# ML estimates for real and hypothetical materials (not calculations)

We ran ML-r²SCAN on Sr2Lu6Be11O22 (Pnma) and found that its conduction-band effective mass is 0.68 m_e.
When Fm-3m ScSb(100) on Pbam PbZrO3(001) is calculated with ML-r2SCAN+rVV10 (remark: this method failed a lab check), the interfacial work of separation is 1.42 J m-2.
When Al2Ag2Te3S (C2, no. 5) is calculated with ML-r2SCAN+rVV10, the conduction-band effective mass is 0.183 m_e.
When cubic magnesium germanide (110)/monoclinic zirconium molybdate (20-1) is calculated with ML-r2SCAN+rVV10 with HSE06 band edges, the valence band step from ZrMo2O8 to Mg2Ge is 3.89 eV.
When ruthenium diboride on 6H-SiC(000-1) is calculated with ML-r2SCAN with HSE06 band edges (remark: this method failed a lab check), the n-type barrier height is 1.00 eV.
When paired F-on-O and O-on-F antisites in B6O10N10F2 (P21/c, no. 14) (charge: 0) is calculated with ML-r2SCAN+rVV10, the energy cost of swapping two nearby atoms is 0.57 eV.
We ran ML-HSE06 + SOC on the Al0.75In0.25As/Al0.5Ga0.5As0.25Sb0.75 interface grown on InP(001) (remark: this method failed a lab check) and found that its conduction band step from In0.25Al0.75As to Al0.5Ga0.5As0.25Sb0.75 is 0.23 eV.
When the (010) surface plane of Ti2BeO5 (Cmmm, no. 65) is calculated with ML-r²SCAN, the ionisation energy is 7.49 eV.
We ran ML-r2SCAN+U on Re3Nb3SrBa2O21 (C2/m, no. 12) and found that its bulk modulus is 54 GPa.
When the (0001) surface plane of Co8Mg4YP3 (R-3m, no. 166) is calculated with ML-r²SCAN, the E_vac − EF is 3.36 eV.
We ran ML-r2SCAN+U+rVV10 on the (111) surface of Cu2S (Pbcm) and found that its ionisation energy is 5.02 eV.
When 1L-MoSe2 in contact with titanium disulfide is calculated with ML-r2SCAN+rVV10, the unrelaxed W_sep is 0.31 J m-2.
We ran ML-r2SCAN+rVV10 with HSE06 band edges on cubic copper niobium selenide (100)/tetragonal strontium tungstate (112) and found that its valence band step from SrWO4 to Cu3NbSe4 is 3.15 eV.
When the Cd0.5625Zn0.4375Se/indium phosphide interface grown on InP(001) is calculated with ML-HSE06 + SOC (remark: this method failed a lab check), the valence band step from InP to Zn0.4375Cd0.5625Se is -0.35 eV.
We ran ML-r²SCAN on Ca3Sb2F (C2/c, no. 15) and found that its conduction-band effective mass is 0.96 m_e.
When MnFe5Al4 (R-3m) is calculated with ML-r2SCAN, from the Fermi surface, the average plasma frequency is 2.52 eV.